Formula & Symmetry & Theory & Largest spin moment within a sphere [μB] \\
\hline
trigonal ZnMnTeO$_6$ & P312, trigonal & ML-r²SCAN+U & 2.6 \\
triclinic U$_2$B$_2$O$_8$(SeO$_3$) & P$\bar{1}$, triclinic & ML-r2SCAN & 0.9 \\
monoclinic C$_4$H$_{10}$CoKN$_2$O$_7$ & P2/c, monoclinic & ML-r²SCAN+U & 2.3 \\
MgFeGe(PO4)3 & R3c & ML-r²SCAN+U & 4.1 \\
triclinic YMnF$_6$ & P$\bar{1}$, triclinic & ML-r2SCAN & 3.3 \\
Ba2MnHfTe5 & Cmc21 & ML-r²SCAN+rVV10 & 4.3 \\
monoclinic CuTaO(AsO$_4$) & C2/c, monoclinic & ML-r²SCAN+U & 0.6 \\
rhombohedral RbRuBr$_6$ & R$\bar{3}$m, rhombohedral & ML-r²SCAN+rVV10 & 1.8 \\
TiPt3Cu2 & Cmmm & ML-r2SCAN & 0.4 \\
orthorhombic Ru$_5$Al$_6$Ge & Immm, orthorhombic & ML-r2SCAN & 0.3 \\
monoclinic NbV$_4$IrRu$_6$ & Cm, monoclinic & ML-r2SCAN & 0.6 \\
trigonal CaMnTeO$_6$ & P312, trigonal & ML-r²SCAN+U & 2.6 \\
trigonal Ba$_5$UCo$_3$MoP$_2$O$_{19}$ & P321, trigonal & ML-r²SCAN+U & 2.6 \\
cubic LaCo$_4$Y$_8$ & Im$\bar{3}$m, cubic & ML-r2SCAN & 1.3 \\
monoclinic NbNi$_2$Ir$_3$ & C2/m, monoclinic & ML-r2SCAN & 0.5 \\
NaLiMnO4 & C2/m & ML-r²SCAN+U & 0.9 \\
tetragonal Np$_2$AsPO$_8$ & P4/m, tetragonal & ML-r²SCAN+U & 2.9 \\
orthorhombic YNi$_2$InO$_7$ & Imma, orthorhombic & ML-r²SCAN+U & 1.2 \\
Ni2P2O7 & C2/m & ML-r2SCAN & 1.7 \\
rhombohedral Cr$_2$CoC & R$\bar{3}$m, rhombohedral & ML-r2SCAN & 1.7 \\
orthorhombic Mn$_3$FeW$_4$ & Pmmm, orthorhombic & ML-r2SCAN & 2.7 \\
hexagonal Ni$_6$IrPt & P$\bar{6}$m2, hexagonal & ML-r2SCAN & 0.9 \\
monoclinic MgCo$_2$(AsO$_4$)$_2$ & P2$_1$/c, monoclinic & ML-r²SCAN+U & 2.6 \\
Mg2CuFeO3Se & P4/nmm & ML-r2SCAN & 3.6 \\